ML-r2SCAN+rVV10 on a learned potential's paths gives tantalum vacancy hopping in Ta8SeS [I4/mmm] (path: the easiest) a migration barrier of 1.59 eV.

ML-r2SCAN on a learned potential's paths gives O migration by the interstitial mechanism in SrSc3(BO3)4 [R32] (path: the easiest) a migration barrier of 0.91 eV.